Machine-learning estimates, not calculations

monoclinic HfO2 (P21/c), Ag on Hf's site next to Sc on Hf's site; estimated HSE06; fixed-charge binding energy (q = -4): -0.49 eV
4H-SiC (P63mc), complex of Ba replacing a C atom and Si at a C site; estimated HSE06; charge-conserving binding energy for Ba_C(0) + Si_C(0) → Ba_C–Si_C(0): 0.84 eV
diamond (C), aluminum atom occupying a carbon site next to an extra, interstitial nitrogen atom; estimated HSE06; neutral binding energy: 3 eV
zinc-blende GaAs, As on Ga's site next to interstitial Ni; estimated HSE06; binding energy evaluated at the valence band's top: -0.15 eV